Estimates for ideal, clean interfaces

| formula | method | remark | result |
|---|---|---|---|
| Tb2O2Te(101) on Si(100) | ML-predicted r2SCAN+rVV10 | - | ideal work of separation (W_sep) 1.4 J m⁻² |
| CuS2(110) on NiGe(101) | ML-predicted r2SCAN+rVV10 | - | ideal work of separation (W_sep) 1.67 J m⁻² |
| LaRu2(100) on NaCl(110) | ML-predicted r2SCAN+rVV10 | this method failed a lab check: work of separation | ideal work of separation (W_sep) 0.71 J m⁻² |
| TiN(001) on Sb2O3(100) (valentinite structure) | ML-predicted r2SCAN+rVV10 | this method failed a lab check: a work of adhesion's change between two substrates | separation work 0.43 J m⁻² |
| LuN(100) on Pb2O3(10-1) | ML-predicted r2SCAN+rVV10 | - | ideal work of separation (W_sep) 1.78 J m⁻² |
| TaRu(101) on SrAs(10-10) | ML-predicted r2SCAN+rVV10 | this method failed a lab check: work of separation | ideal work of separation (W_sep) 2.13 J m⁻² |
| Ni(111)/corundum-type In2O3(0001) interface | ML-predicted r2SCAN+rVV10 | this method failed a lab check: a work of adhesion's change between two substrates | separation work 1.58 J m⁻² |
| Ta2C(0001) on Nb(111) | ML-predicted r2SCAN+rVV10 | - | ideal work of separation (W_sep) 4.36 J m⁻² |